* triclinic CaCuSScTe$_{2}$ in P-1: ML-r²SCAN K$_{0}$ 50.8 GPa
* triclinic C$_{4}$H$_{13}$N$_{3}$NiO$_{6}$V$_{2}$ in P-1: ML-r2SCAN+rVV10 hole effective mass m$_{h}$* 14.4 m_e
* tetragonal ClSnY in P4/nmm: ML-r²SCAN predicted electronic band gap 0.00 eV
* tetragonal zinc nitride fluoride in I-42d: ML-r²SCAN K$_{0}$ 88 GPa
* orthorhombic Bi$_{3}$Ca$_{2}$LaPd$_{18}$Pt$_{12}$ in Pmm2: ML-r²SCAN heat of formation -0.36 eV per atom
* Nb(110) on LaB6(111) (calcium hexaboride structure): ML-r2SCAN+rVV10 (remark: this method failed a lab check) separation work 3.15 J/m²
* Zr2Ti4Co3N3 in C2/c: ML-r²SCAN Drude plasma frequency calculated with r2SCAN 1.87 eV
* tetragonal CuPSr in P4/mmm: ML-r²SCAN elastic shear modulus 44.5 GPa
* V12PdGe3 in Pmmm, (112) surface: ML-r²SCAN γ$_{surf}$ 2.44 J/m²
* hexagonal Ca$_{2}$Ga$_{3}$Pt in P6$_{3}$/mmc, Pt/Ca site exchange, charge: 0: ML-r²SCAN energy required to interchange two atoms on nearby lattice sites 2.62 eV
* La2Mo4O19SbSm in P312, at T = 300 K: ML-r²SCAN isotopically pure lattice thermal conductivity 1.05 W/m·K
* amorphous Sb9Se82Te9: ML-r2SCAN with HSE06's shift (remark: a learned potential made the glass; this method failed a lab check) predicted Tauc optical gap 1.12 eV
* triclinic MnNi$_{4}$O$_{22}$Si$_{3}$W$_{4}$ in P-1: ML-r2SCAN+U predicted electronic band gap 1.52 eV
* Ra3SiO in Pnma, Ag on Ra's site: an ML model of the study of a defect (r2SCAN+rVV10, against HSE06's band edges) (remark: further charges may be stable) defect formation energy at mid-gap under the most favorable growth conditions 1.23 eV
* Ba3CdIrO6 in R-3c: ML-r²SCAN (remark: without LO-TO splitting) highest optical phonon frequency at Γ 582 cm^-1
* hexagonal ordered GaSb$_{0.75}$As$_{0.25}$ in P6$_{3}$mc, gallium-site vacancy (VGa): ML-HSE (remark: further charges may be stable) charge-state transition level (1+/0) referenced to the VBM 0.06 eV
* fcc germanium, dilute limit of Sn doping: ML-r²SCAN solution energy relative to the elemental solute 0.84 eV
* triclinic I$_{6}$Ni$_{3}$S$_{8}$W$_{4}$ in P1: ML-HSE predicted electronic band gap 1.47 eV
* monoclinic Rb$_{2}$Te$_{3}$Zr(101) surface in P2$_{1}$/c: ML-RPBE DFT-RPBE adsorption energy E$_{ads}$ of H 0.53 eV
* K4Li2TiGe4O13 in P4nc: ML-HSE predicted electronic band gap 5.54 eV
* a-SiO$_{2}$ with a Bi$_{3}$Zr overlayer: ML-r²SCAN (remark: a learned potential made the glass) unrelaxed interfacial separation energy per unit area 0.05 J/m²
* La10Mg11Si3Ag8Ir3 in Pnma: ML-r²SCAN predicted electronic band gap 0.00 eV
* 4H-SiC/a-SiO$_{0.44}$N$_{1.04}$ interface: ML-r2SCAN with hybrid band edges (remark: a learned potential made the glass; this method failed a lab check) electron barrier height 1.95 eV
* hexagonal Fe$_{2}$H$_{3}$O$_{9}$V$_{3}$ in P6$_{3}$/m: ML-r2SCAN+U hole effective mass m$_{h}$* 13.2 m_e